Estimates, from a fitted model

For each compound: ML-estimated atomic volume Ω [Å^3]; ML-estimated Debye characteristic temperature [K]; ML-estimated thermal conductivity k [W m⁻¹ K⁻¹]; ML-estimated formation enthalpy [eV/atom]; ML-estimated highest phonon frequency [cm⁻¹]
strontium calcium aluminum fluoride SrCaAlF7, 13.19, 428, 2.0, -4.12, 631
K2ZnAs2O7, 15.65, 321, 1.8, -1.84, 928
potassium bismuth chloride K3BiCl6, 30.5, 172, 0.59, -1.73, 254
S3Au2, 21.8, 165, 3.1, 0.00, 411
MoK2O2F4, 15.74, 254, 1.2, -2.66, 952
niobium cobalt hydride Nb2CoH5, 7.71, 493, 18, -0.19, 1631
K(MnSb3)4, 26.5, 210, 2.9, -0.16, 203
Mn2CoS2Cu2Te2, 20.1, 227, 1.9, -0.48, 329